Estimated by a model fitted to DFT

formula & theory & remark & result \\
\hline
Ir(001)–LaGaO$_{3}$(100) (orthorhombic perovskite structure) interface & ML-r2SCAN+rVV10 & this method failed a lab check: a work of adhesion's change between two substrates & work of interfacial separation per unit area 1.99 J m-2 \\
Cmcm HfTe$_{5}$(010) with a Fm-3m ScSe(100) overlayer & ML-r2SCAN+rVV10 & - & interface separation energy 0.62 J m-2 \\
Fm-3m BaO(100) with an I4/mcm CoSn$_{2}$(110) overlayer & ML-r2SCAN+rVV10 & this method failed a lab check: work of separation & interface separation energy 0.82 J m-2 \\
Cmc2$_{1}$ WP$_{2}$(021) with a P2$_{1}$3 CoSi(100) overlayer & ML-r2SCAN+rVV10 & - & interface separation energy 2.09 J m-2 \\
P63/mcm Zr5Si3(10-10) on P4/nmm Bi2OS2(001) & ML-r2SCAN+rVV10 & this method failed a lab check: work of separation & interface separation energy 2.87 J m-2 \\
P6$_{3}$/mmc WSe$_{2}$(0001) with an Imma Ca$_{3}$GeO(110) overlayer & ML-r2SCAN+rVV10 & - & interface separation energy 0.7 J m-2 \\
Pm-3m Fe$_{4}$N(100) with a Pm-3m FeNi$_{3}$(100) overlayer & ML-r2SCAN+rVV10 & - & interface separation energy 5.83 J m-2 \\
P6$_{3}$/mmc Ru$_{2}$B$_{3}$(10-11) with a P4/mmm FeNi(101) overlayer & ML-r2SCAN+rVV10 & - & interface separation energy 4.58 J m-2 \\
Immm V$_{3}$B$_{4}$(110) with a P6$_{3}$/mmc Be(0001) overlayer & ML-r2SCAN+rVV10 & - & interface separation energy 3.51 J m-2 \\
Fm-3m Ni(110) with a P6$_{3}$/mmc AuSn(0001) overlayer & ML-r2SCAN+rVV10 & - & interface separation energy 3.2 J m-2 \\
Pnnm OsSb$_{2}$(110) with a Pm-3m ErMg(110) overlayer & ML-r2SCAN+rVV10 & this method failed a lab check: work of separation & interface separation energy 2.38 J m-2 \\
R-3m Bi$_{4}$Te$_{3}$(10-11) with a P6$_{3}$/mmc BN(0001) overlayer & ML-r2SCAN+rVV10 & - & interface separation energy 0.19 J m-2 \\